Values estimated by a neural network (not calculations).

ML-r²SCAN+rVV10 run on Pt₂PTe₂ in P6₃/mmc finished: unscreened Drude ħω_p = 4.49 eV
ML-r2SCAN meta-GGA run on Sn₃Rh in Cmcm finished: product of bulk resistivity and mean free path (ρ_0λ) along the optimal axis = 15.4 ×10⁻¹⁶ Ω m²